Estimates, from a fitted model

# ML-estimated fundamental gap [eV]
HCl<sub>3</sub>O<sub>8</sub>: 5.74
NaAl<sub>0.25</sub>W<sub>2</sub>B<sub>0.75</sub>O<sub>8</sub>: 3.73
Ca<sub>2</sub>Ta<sub>0.1</sub>FeOs<sub>0.9</sub>O<sub>6</sub>: 1.27
Li<sub>0.1</sub>Zn<sub>0.9</sub>Ge<sub>1.7</sub>Al<sub>0.3</sub>N<sub>3</sub>: 3.39
MoGdO<sub>4</sub>Cl (#2): 3.32
RbBaB5O9: 4.28
GeTi<sub>0.01</sub>Te<sub>0.95</sub>Rh<sub>0.05</sub>: 0.65
Fe<sub>0.7</sub>Co<sub>0.3</sub>Sb<sub>2</sub>O<sub>6</sub>: 1.71
SbH<sub>4</sub>AsCl<sub>6</sub>: 3.62
BaCuS0.4Se0.6F: 3.02
CdZrS<sub>0.53</sub>Se<sub>2.47</sub>: 1.43
YbLaCl<sub>4</sub>: 1.98
RbAg<sub>5</sub>P<sub>2</sub>Se<sub>8</sub>: 1.81
Sr1.6La0.4FeSbO6: 2.15
MnCo(TaO4)2: 1.94
Ag<sub>2</sub>Cd<sub>2</sub>Be<sub>2</sub>BaAs<sub>4</sub>: 0.78
Al<sub>2</sub>Ti<sub>2</sub>Zr<sub>9</sub>S<sub>3</sub>O<sub>34</sub>: 3.99
CaTe0.08Mo0.92O4: 4.21
CeCl0.92Br0.08O: 3.17
ZnNaN: 1.43
NaSb<sub>0.75</sub>Bi<sub>0.25</sub>I<sub>4</sub>O<sub>12</sub>: 3.64
Hg<sub>2</sub>CuAlSe<sub>4</sub>: 0.83
Sr3Er2(PS4)4: 3.14
As<sub>0.98</sub>Bi<sub>0.02</sub>S<sub>3</sub>: 2.28
Zn<sub>0.05</sub>Ni<sub>0.95</sub>WO<sub>4</sub>: 3.00
CsTb<sub>9</sub>Ca<sub>4</sub>S<sub>18</sub>: 2.54
TiS<sub>0.25</sub>O<sub>1.75</sub>: 2.00
Na<sub>0.08</sub>Li<sub>1.92</sub>CO<sub>3</sub>: 7.08
HfTeSO7: 4.61
MnSrNa<sub>3</sub>N<sub>3</sub>: 0.92
CsSnCl<sub>2.8</sub>Br<sub>0.2</sub>: 2.63
AuAgI<sub>4</sub>: 0.92